Estimates from a network trained on simulations for real and hypothetical materials:

| Formula | Symmetry | Method | Remark | Result |
|---|---|---|---|---|
| amorphous AlSrHfOx (Al:Sr:Hf = 49:28:23) | - | ML-r²SCAN+rVV10 | a learned potential made the glass | ΔEf -3.40 eV atom⁻¹ |
| Hf dissolved in Al at 550 K | - | ML-DFT (r2SCAN) | - | free energy of grain boundary segregation -0.33 eV |
| GeOSe | C2, no. 5 | ML-DFT (r2SCAN) | - | ε(0) 7.1 |
| Y7BiB24O48 | P1, no. 1 | ML-DFT (r2SCAN) | - | G-modulus 27.1 GPa |